Machine-learning estimates, not calculations

compound, system, theory, association energy (> 0 is attractive) for Lu(Hf) (q = -1) + vanadium(i) (q = -1) ⇌ (Lu(Hf)-vanadium(i)) (q = -2) [eV]
monoclinic hafnium oxide, Lu dopant on a Hf site paired with an interstitial vanadium atom, estimated HSE06, -0.01